{"formula": "Ti2Pd3 on diamond(110)", "xc": "ML-r2SCAN with HSE06 band edges", "remark": "this method failed a lab check", "n-type Schottky barrier [eV]": 4.29}
{"formula": "Hf2Cu on SiGe(001)", "xc": "ML-r2SCAN with HSE06 band edges", "remark": "this method failed a lab check", "n-type Schottky barrier [eV]": 0.48}
{"formula": "PdCu3/Cd2SeTe(001) interface", "xc": "ML-r2SCAN with HSE06 band edges", "remark": "this method failed a lab check", "n-type Schottky barrier [eV]": 0.07}
{"formula": "ZrNi2Si2/diamond(100) interface", "xc": "ML-r2SCAN with HSE06 band edges", "remark": "this method failed a lab check", "n-type Schottky barrier [eV]": 4.29}
{"formula": "Ru2P/AlGaN2(000-1) interface", "xc": "ML-r2SCAN with HSE06 band edges", "remark": "this method failed a lab check", "n-type Schottky barrier [eV]": 1.94}
{"formula": "TiH2/6H-SiC(0001) interface", "xc": "ML-r2SCAN with HSE06 band edges", "remark": "this method failed a lab check", "n-type Schottky barrier [eV]": 0.36}
{"formula": "YC2/c-BN(110) interface", "xc": "ML-r2SCAN with HSE06 band edges", "remark": "this method failed a lab check", "n-type Schottky barrier [eV]": 2.17}
{"formula": "LaPt5/β-Ga2O3(-201) interface", "xc": "ML-r2SCAN with HSE06 band edges", "remark": "this method failed a lab check", "n-type Schottky barrier [eV]": 0.54}
{"formula": "Cr3Ge/ZnSe(001) interface", "xc": "ML-r2SCAN with HSE06 band edges", "remark": "this method failed a lab check", "n-type Schottky barrier [eV]": 1.22}
{"formula": "VGe2/β-Ga2O3(100) interface", "xc": "ML-r2SCAN with HSE06 band edges", "remark": "this method failed a lab check", "n-type Schottky barrier [eV]": 0.61}
{"formula": "ScH2/BeTe(001) interface", "xc": "ML-r2SCAN with HSE06 band edges", "remark": "this method failed a lab check", "n-type Schottky barrier [eV]": 1.24}
{"formula": "YIr on β-Ga2O3(-201)", "xc": "ML-r2SCAN with HSE06 band edges", "remark": "this method failed a lab check", "n-type Schottky barrier [eV]": -0.19}
{"formula": "Ni3Ge/InGaAs2(001) interface", "xc": "ML-r2SCAN with HSE06 band edges", "remark": "this method failed a lab check", "n-type Schottky barrier [eV]": 0.02}
{"formula": "YB12/AlSb(110) interface", "xc": "ML-r2SCAN with HSE06 band edges", "remark": "this method failed a lab check", "n-type Schottky barrier [eV]": 0.82}
{"formula": "TaMoN/AlN(000-1) interface", "xc": "ML-r2SCAN with HSE06 band edges", "remark": "this method failed a lab check", "n-type Schottky barrier [eV]": 2.26}
{"formula": "CrB/InAlAs2(001) interface", "xc": "ML-r2SCAN with HSE06 band edges", "remark": "this method failed a lab check", "n-type Schottky barrier [eV]": 0.56}